Neural-network predictions for possibly hypothetical materials (not simulated directly):

We ran ML-r²SCAN on CsCu3O2 [P-3m1] and found that its intensity of the strongest IR band is 546 km/mol.